Estimated by a model fitted to DFT

R-3 BaSnF6(01-12) with a Cmcm SnSe(111) overlayer / ML-estimated r2SCAN+rVV10 / interface separation energy: 0.35 J m⁻²
P6/mmm TiB2(0001) with a R-3m Ti8C5(01-15) overlayer / ML-estimated r2SCAN+rVV10 / interface separation energy: 4.78 J m⁻²
C2/m TaSb2(001) with a Fm-3m Cu(100) overlayer / ML-estimated r2SCAN+rVV10 / interface separation energy: 3.16 J m⁻²
P63/mmc NbSe2(0001) on P21/m Ir4Si5(001) / ML-estimated r2SCAN+rVV10 / interface separation energy: 1.77 J m⁻²
P6_3/mmc La(0001) with a Pnma SrRuO3(100) overlayer / ML-estimated r2SCAN+rVV10 / interface separation energy: 3.86 J m⁻²
Fm-3m Ag(111) on P6/mmm YCo5(10-10) / ML-estimated r2SCAN+rVV10 / interface separation energy: 2.63 J m⁻²
P-3m1 Tm2O2S(0001) with a R-3m LaCuO2(01-12) overlayer / ML-estimated r2SCAN+rVV10 / interface separation energy: 1 J m⁻²
P6/mmm TiB2(10-12) with a Cmcm CaAg(111) overlayer / ML-estimated r2SCAN+rVV10 / interface separation energy: 2.38 J m⁻²
Fm-3m K2PtCl6(110) with a Pm-3m MgAg(110) overlayer / ML-estimated r2SCAN+rVV10 (remark: this method failed a lab check: work of separation) / interface separation energy: 0.76 J m⁻²
P4_2/mnm IrO2(110) with a Pm-3m TiTc(100) overlayer / ML-estimated r2SCAN+rVV10 / interface separation energy: 6.08 J m⁻²
film of TiAl(101) on TiB(101) (FeB type) / ML-estimated r2SCAN+rVV10 (remark: this method has passed no lab check, and failed one on pairs that react) / work of interfacial separation per unit area: 3.71 J m⁻²
Im-3m Ta(100) with a Pm-3m Sc3InN(111) overlayer / ML-estimated r2SCAN+rVV10 / interface separation energy: 3.09 J m⁻²
R-3m KSmS2(10-14) with a Fm-3m ThSe(100) overlayer / ML-estimated r2SCAN+rVV10 (remark: this method failed a lab check: work of separation) / interface separation energy: 1.12 J m⁻²
Fm-3m NaI(100) with an Im-3m Fe(100) overlayer / ML-estimated r2SCAN+rVV10 (remark: this method failed a lab check: work of separation) / interface separation energy: 0.43 J m⁻²
Fm-3m K2S(111) with a Pm-3m ScAl3(111) overlayer / ML-estimated r2SCAN+rVV10 (remark: this method failed a lab check: work of separation) / interface separation energy: 0.37 J m⁻²
Fm-3m Rb2O(111) on R-3m RbHoO2(10-11) / ML-estimated r2SCAN+rVV10 / interface separation energy: 0.46 J m⁻²
P6/mmm TiB2(10-11) with a Pm-3n W(110) overlayer / ML-estimated r2SCAN+rVV10 / interface separation energy: 4.45 J m⁻²
P-3m1 SrMg2Sb2(10-11) with a Fddd TiSi2(010) overlayer / ML-estimated r2SCAN+rVV10 (remark: this method failed a lab check: work of separation) / interface separation energy: 1.1 J m⁻²
Pm-3m LaCd(100) on Cmc21 Cs2S3(010) / ML-estimated r2SCAN+rVV10 (remark: this method failed a lab check: work of separation) / interface separation energy: 2.37 J m⁻²
P6/mmm NbB2(10-11) on P-62m TaN(11-20) / ML-estimated r2SCAN+rVV10 / interface separation energy: 2.33 J m⁻²
Im-3m Fe(111) with a P4_2/mnm MoO2(001) overlayer / ML-estimated r2SCAN+rVV10 / interface separation energy: 2.55 J m⁻²
P6_3/mmc Tl(0001) with a P6_3/mmc Ta3AlC2(0001) overlayer / ML-estimated r2SCAN+rVV10 / interface separation energy: 2.39 J m⁻²
P6_3/mmc Co(10-11) with a Fm-3m Ir2P(111) overlayer / ML-estimated r2SCAN+rVV10 / interface separation energy: 3.52 J m⁻²
P6_3/mmc Mg(10-11) with a Pbcn Mo2C(101) overlayer / ML-estimated r2SCAN+rVV10 / interface separation energy: 2.88 J m⁻²